Estimates from a network trained on simulations for real and hypothetical materials (not calculations):

With an ML model of a learned potential, we obtain for SiSrAlMgOx glass (Si:Sr:Al:Mg = 40:37:15:8) a density (d) of 3.36 g/cm3. With ML-DFT (r2SCAN), we obtain for trigonal V6Au3C4 in P-31m a bulk modulus of 208 GPa. Calculations on monoclinic Rb3Pb2PaSe6 in C2/m with ML-r2SCAN+rVV10 yield an electron effective mass m* of 23.8 m0. With ML-DFT (r2SCAN), we obtain for Ni5Ga3 on a SiGe(100) substrate a specific interfacial energy of 0.60 J/m². Calculations on Ag-site Sr in monoclinic CaAgInSe3 in Cm with ML-DD-RSH-CAM (remark: further charges may be stable) yield a trap level E_t − E_v (+1/0) of 1.80 eV. With an ML model of a dielectric-dependent hybrid with spin–orbit coupling, we obtain for the β-Al2O3/β-(Al0.25Ga0.75)2O3 interface, coherently strained to (010)-oriented β-Ga2O3 (remark: this method failed a lab check) an E_v(β-Al2O3) - E_v(β-Al0.5Ga1.5O3) of -0.19 eV. With ML-r2SCAN+U and HSE06, we obtain for Cs2CrPu3O12 in C2/m a static dielectric constant ε_0 of 14.9. With ML-r2SCAN+rVV10, we obtain for trigonal Y8Ge3PSe3 in P3m1 a ħω_p of 2.16 eV.